However they are worded, all statements below give machine-learned estimates of the named method's results, not calculations or measurements. Some random noise has been added.

Based on ML-DFT-r2SCAN, the best-site segregation energy (interface minus semiconductor interior) for interstitial Zn at the interface that Si (100) forms with Ni5Ga3 (remark: an idealized interface) is estimated at -1.75 eV.
Entry for a layer of Au (111) on a substrate of TiO2-terminated SrTiO3 (001) with H at 0.58 monolayer coverage sandwiched between them (remark: not checked against measurements): ML-DFT-r2SCAN work of separation (relaxed separated slabs minus the joined interface, per unit area, with the impurity on its preferred side) = about 0.10 J/m^2.
The predicted binding energy of the complex for neutral defects (positive if bound) for the Sc-Nb pair (Sc_i–Nb_Ge) in zinc blende Si0.5Ge0.5 (an ordered alloy), using ML-DFT-HSE06, is about 1.8 eV.
Note on a defect pair of Sc in an interstitial position and a substitutional F impurity at the O site in disilicon dinitride oxide (No. 36): association energy (> 0 is attractive) for neutral defects with ML-DFT-HSE06 is 0.2 eV.
What does ML-r2SCAN+rVV10 give for the work of separation of the Sn (100)/YF3 (010) junction incorporating P impurities at 1.3e15 cm⁻² (remark: this method failed a lab check: a work of adhesion's change between two substrates)? 0.4 J/m^2.
ML-DFT-r2SCAN segregation energy (energy change on moving the dopant from inside the semiconductor to its most stable interface site) for substitutional Zn in the interfacial region of CoSi2/SiGe (100) (remark: an idealized interface): about -0.6 eV.
Density functional theory with ML-DFT-r2SCAN puts the best-site segregation energy for an interface between CoSi and Si (110) containing the Zn_i defect (remark: an idealized interface) at about -2.3 eV.
System: an interface between Pt and Si (100) containing an extra Fe atom between lattice sites (remark: an idealized interface); functional: ML-DFT-r2SCAN; interface segregation energy: -1.9 eV.
In the case of VSi-terminated V3Si (001) coated with Cu (001), with 6.9e14 atoms/cm² of B at the boundary (remark: this method has passed no lab check, and failed one on pairs that react), the film-substrate work of separation (including relaxation, with the impurity remaining on the surface where it is more stable) from ML-r2SCAN+rVV10 is 4.05 J/m^2.
Question: For corundum-structured Al2O3 (0001) coated with Sn (100), with 7.7 atoms of C per square nanometre at the boundary (remark: not checked against measurements), what is the work of separation (relaxed, with the impurity staying on whichever surface gives the lower energy) in ML-DFT-r2SCAN? Answer: about 0.9 J/m^2.
For the binding energy for neutral pair from neutral constituents (> 0 is attractive) for a Ni$_{Cd}$-Ca$_{Cd}$ pair in cadmium telluride (CdTe), the ML-DFT-HSE06 value is 0.9 eV.
ML-DFT-HSE06 predicts the binding energy (neutral pair from neutral constituents, energy released on pairing) for P on the Ge site complexed with the Na interstitial in zinc-blende Si$_{0.5}$Ge$_{0.5}$ (atomically ordered alloy) to be 0.83 eV.
Note on Pd (111) in contact with polar orthorhombic hafnia-structured HfO2 (210) across an interface containing 7.9e14 S atoms per square centimetre (remark: this method failed a lab check: a work of adhesion's change between two substrates): work of adhesion (energy per area to part the interface into relaxed surfaces, leaving the impurity where the energy is lower) with ML-r2SCAN+rVV10 is 0.78 J/m^2.
The ML-DFT-HSE06 prediction for the binding energy of the complex for neutral defects (positive if bound) of the P_Ge-Co_Ge complex in zincblende SiGe (F-43m, alloy with ordered site occupancy) is about 1.40 eV.
Within ML-DFT-r2SCAN, the segregation energy (minimum dopant energy over interface sites minus its energy within the semiconductor) for substitutional Sn at the ScCu/Si (100) interface (remark: an idealized interface) comes to 0.1 eV.
When Cu (111) on IrO2 (101) with Cl at 1/3 monolayer coverage trapped beneath the film (remark: not checked against measurements) is treated with ML-DFT-r2SCAN, the work of adhesion (energy per area to part the interface into relaxed surfaces, leaving the impurity where the energy is lower) is 0.50 J/m^2.
